Surrogate-model predictions

Compound & Case & Method & Remark & (+/2+) charge transition level above the VBM [eV] \\
\hline
cassiterite (SnO$_{2}$) & vanadium interstitial adjacent to Ga replacing O & ML-DFT-HSE06 & shallow levels aren't counted & 2.5 \\